Machine-learning estimates, not calculations

| Formula | Symmetry | Case | Theory | Remark | Result |
|---|---|---|---|---|---|
| alpha-Ge | - | nitrogen–fluorine complex (N<sub>Ge</sub>–F<sub>i</sub>) | estimated HSE06 | shallow levels aren't counted | transition level (0/2-) below E<sub>c</sub> 0 eV |
| h-BN | P6<sub>3</sub>/mmc | gallium–lithium complex (Ga<sub>B</sub>–Li<sub>i</sub>) | estimated HSE06 | shallow levels aren't counted | transition level (+/-) below E<sub>c</sub> 1.87 eV |
| HfZrO4 | Pc | K on Zr's site next to Ti on Hf's site, an ordered alloy | ML-HSE06 | shallow levels aren't counted | acceptor level (0/-) below E<sub>c</sub> 4.51 eV |
| theta-Al<sub>2</sub>O<sub>3</sub> | - | silicon–silicon complex (Si<sub>Al</sub>–Si<sub>Al</sub>) | surrogate HSE06 | shallow levels aren't counted | transition level (0/2-) below E<sub>c</sub> 0.04 eV |
| 4H-SiC | P63mc | C on Si's site next to F on Si's site | ML-predicted HSE06 | shallow levels aren't counted | donor level (+/0) below E<sub>c</sub> 1.35 eV |
| rutile SnO<sub>2</sub> | - | vacancy–copper complex (V<sub>O</sub>–Cu<sub>i</sub>) | estimated HSE06 | shallow levels aren't counted | transition level (4+/3+) below E<sub>c</sub> 2.16 eV |
| cubic GaP | - | manganese–sodium complex (Mn<sub>Ga</sub>–Na<sub>i</sub>) | ML-estimated HSE06 | shallow levels aren't counted | donor level (+/0) below E<sub>c</sub> 1.99 eV |
| wurtzite ZnO | - | bromine–antimony complex (Br<sub>O</sub>–Sb<sub>Zn</sub>) | ML-HSE06 | shallow levels aren't counted | double donor level (2+/+) below E<sub>c</sub> 0.08 eV |
| monoclinic HfO<sub>2</sub> | - | cadmium–strontium complex (Cd<sub>Hf</sub>–Sr<sub>Hf</sub>) | ML-HSE06 | shallow levels aren't counted | transition level (2-/4-) below E<sub>c</sub> 3.56 eV |
| baddeleyite (ZrO<sub>2</sub>) | - | fluorine–tungsten complex (F<sub>O</sub>–W<sub>Zr</sub>) | estimated HSE06 | shallow levels aren't counted | double donor level (2+/+) below E<sub>c</sub> 1.93 eV |
| wurtzite GaN | - | tantalum–tantalum complex (Ta<sub>Ga</sub>–Ta<sub>Ga</sub>) | estimated HSE06 | shallow levels aren't counted | double donor level (2+/+) below E<sub>c</sub> 0.74 eV |
| anatase TiO<sub>2</sub> | - | tin–iron complex (Sn<sub>Ti</sub>–Fe<sub>i</sub>) | surrogate HSE06 | shallow levels aren't counted | triple donor level (3+/2+) below E<sub>c</sub> 2.03 eV |
| wurtzite AlN | P63mc | Cl on N's site next to Ga on Al's site | ML-predicted HSE06 | shallow levels aren't counted | transition level (2+/0) below E<sub>c</sub> 1.09 eV |
| 2H-WS<sub>2</sub> | P6<sub>3</sub>/mmc | sodium–titanium complex (Na<sub>W</sub>–Ti<sub>W</sub>) | estimated HSE06 | shallow levels aren't counted | acceptor level (0/-) below E<sub>c</sub> 1.44 eV |
| diamond cubic Si | - | complex of interstitial manganese and interstitial vanadium | ML-predicted HSE06 | shallow levels aren't counted | donor level (+/0) below E<sub>c</sub> 0.35 eV |
| bixbyite Y<sub>2</sub>O<sub>3</sub> | - | calcium–carbon complex (Ca<sub>Y</sub>–C<sub>i</sub>) | ML-estimated HSE06 | shallow levels aren't counted | triple acceptor level (2-/3-) below E<sub>c</sub> 1.39 eV |
| alpha-quartz SiO<sub>2</sub> | P3<sub>2</sub>21 | copper–nitrogen complex (Cu<sub>i</sub>–N<sub>i</sub>) | ML-predicted HSE06 | shallow levels aren't counted | triple donor level (3+/2+) below E<sub>c</sub> 7.72 eV |
| HfSiO4 | I41/amd | Mg on Si's site next to Mg on Si's site | ML-HSE06 | shallow levels aren't counted | double donor level (2+/+) below E<sub>c</sub> 7.06 eV |
| hexagonal La<sub>2</sub>O<sub>3</sub> | P-3m1 | carbon–vacancy complex (C<sub>La</sub>–V<sub>O</sub>) | ML-estimated HSE06 | shallow levels aren't counted | triple acceptor level (2-/3-) below E<sub>c</sub> 1.29 eV |